ML-r²SCAN and r²SCAN+rVV10 gives Li2P2N8·2H2O (space group P-1) a static k value of 5.10.

ML-r²SCAN+rVV10 and HSE06 gives Rb₂MnTe₂ (space group No. 72) a static k value of 6.6.